Machine-learning estimates, not calculations

formula; functional; remark; ideal work of separation [J/m^2]
Tb(0001) [P6_3/mmc]/Hf3AlN(010) [Cmcm] interface; ML-estimated r2SCAN+rVV10; -; 3.24
P63/mmc V2GaC(0001) on P-3m1 CaZn2As2(0001); ML-estimated r2SCAN+rVV10; this method failed a lab check: work of separation; 2.56
CaAg(001) [Cmcm]/ZnO(0001)A [P6_3mc] interface; ML-estimated r2SCAN+rVV10; this method failed a lab check: work of separation; 2.91
ScB2(0001) [P6/mmm]/PtSb(10-10) [P6_3/mmc] interface; ML-estimated r2SCAN+rVV10; -; 2.95
PbS(110) [Fm-3m]/Rb2SnCl6(110) [Fm-3m] interface; ML-estimated r2SCAN+rVV10; -; 0.24
P63/mmc Ru(10-10) on P-3m1 CaCd2P2(10-11); ML-estimated r2SCAN+rVV10; this method failed a lab check: work of separation; 2.39
I4/mcm Mo5Si3(101) on Pm-3m TbZn(110); ML-estimated r2SCAN+rVV10; -; 3.22
Pb(001) on Ta3N5(110) (pseudobrookite structure); ML-estimated r2SCAN+rVV10; this method failed its lab check; 0.65
Ta2Ni(110) [I4/mcm]/CaPdF6(01-12) [R-3] interface; ML-estimated r2SCAN+rVV10; this method failed a lab check: work of separation; 6.27
WSi2(101) [I4/mmm]/VNi3(101) [I4/mmm] interface; ML-estimated r2SCAN+rVV10; -; 4.7
CoB(210) [Pnma]/Cu2CdGeSe4(001) [I-42m] interface; ML-estimated r2SCAN+rVV10; this method failed a lab check: work of separation; 1.36
Fm-3m TbN(100) on Pca21 CoAsS(010); ML-estimated r2SCAN+rVV10; -; 1.18